## monoclinic H4C4Se3O13F6 (C2/m, No. 12)
ML-r2SCAN+rVV10 results
predicted Eg^dir: 4.56 eV

## tetragonal MgAg2O4 (I4_1/amd, No. 141)
ML-r2SCAN+U and HSE06 results
ionic permittivity: 3.18